ML-r2SCAN+rVV10 with HSE06 band edges predicts that the I4_1/amd LuVO4(100)/C2/c CaGa4O7(20-1) heterojunction has a valence offset (film less substrate) of -0.75 eV.

ML-r2SCAN with HSE06 band edges predicts that ScIn3 on GaAs(110) (remark: this method failed a lab check) has an electron barrier of 0.48 eV.

ML-r2SCAN+rVV10 with HSE06 band edges gives W on Sb's site in Sb2TeS2 (R3m) (in the growth that favours it most) (remark: further charges may be stable) a formation energy with Fermi level in mid gap of 1.56 eV.

ML-r2SCAN gives the (101) surface of Y2Ni3AlGe4 (P-4m2) a surface energy of 1.41 J/m².

ML-r2SCAN predicts that Sr-Ta-Te-Al-O glass (cation ratio Sr:Ta:Te:Al = 32:31:19:18) (remark: a learned potential made the glass) has a formation energy of -2.82 eV/atom.

ML-r2SCAN+rVV10 predicts that C12H9IAs4Bi (C2/c) has a mean electron mass of 1.76 electron masses.

ML-HSE06 predicts that Si-La-Al-Sr-O glass (cation ratio Si:La:Al:Sr = 56:22:16:6) (remark: a learned potential made the glass) has a predicted gap with tail states of 5.70 eV.

ML-r2SCAN gives the (10-10) surface of TiBa2O4 (P31m) (from the bulk band edges) an ionization potential of 4.32 eV.

ML-r2SCAN with HSE06's shift gives amorphous Si54Mg34B12 oxynitride with 43% N (remark: a learned potential made the glass; this method failed a lab check) a predicted Tauc gap of 5.12 eV.

ML-r2SCAN gives Be2BCN (Pmmn) an energy of formation of -0.58 eV per atom.

ML-RPBE gives the (02-21) surface of ZrTi2Ge (P3m1) an adsorption energy of H by RPBE of -1.16 eV.

ML-r2SCAN+rVV10 predicts that SrPbMo2O8 (I-4) has a mean electron mass of 1.93 electron masses.

ML-HSE06 gives the (100) surface of B3AsO6 (P2_13) (from the bulk band edges) an ionization potential of 8.72 eV.

ML-HSE06 predicts that germanium-silicon-arsenic-tellurium glass (19 at.% Ge, 10 at.% Si, 25 at.% As and 46 at.% Te) (remark: a learned potential made the glass) has a predicted gap without tail states of 1.44 eV.

ML-r2SCAN+rVV10 with HSE06 band edges gives Fm-3m Pt(100) on a C2/m In2Ge2O7(111) substrate (remark: this method failed a lab check) an electron barrier of 0.75 eV.

ML-r2SCAN+rVV10 gives a Pna2_1 ZnGeN2(010)/F-43m GaP(110) junction (remark: this method failed a lab check) a work of separation of 1.44 J/m².

ML-r2SCAN+rVV10 predicts that silicon-tellurium-selenium glass (29 at.% Si, 19 at.% Te and 52 at.% Se) (remark: a learned potential made the glass) has a Young's modulus of 12.7 GPa.

ML-r2SCAN gives the (20-3) surface of Mg25B2O28 (C2/m) a surface energy of 1.16 J/m².

ML-r2SCAN+rVV10 with HSE06 band edges gives P42/mnm GeO2(110) on P-4m2 HgCdTe2(100) [zincblende (110)] a valence offset (film less substrate) of -3.02 eV.

ML-r2SCAN predicts that Y4O5 (P-3m1) has a shear modulus of 57 GPa.

ML-r2SCAN gives molybdenum dichloride dioxide (Pmmn) an electronic permittivity by r2SCAN of 3.78.

ML-r2SCAN+U gives KCr3(SO4)2(OH)6 (R-3m) (remark: without LO-TO splitting) a top optical phonon of 3677 cm⁻¹.

ML-r2SCAN+rVV10 with HSE06 band edges predicts that Pmmn TaNi3(010) on an I-42m Cu2ZnSiTe4(110) substrate, lattice match 3 (remark: this method failed a lab check) has an electron barrier of 0.56 eV.

ML-r2SCAN predicts that MnNiAs4 (P2/m) has a plasma frequency of 3.43 eV.